Neural-network predictions (not first-principles results):

compound, symmetry, case, theory, result
Dy₃CuGeSe₇, P6₃, -, ML-r2SCAN, electron effective mass 0.5 m_e
RaRh₂P₄, I4/mmm, (114) facet, an ML model of the study of adsorption in HSE06+D4 (starting from r2SCAN+rVV10's structures), adsorption energy of S by HSE06+D4 -1.3 eV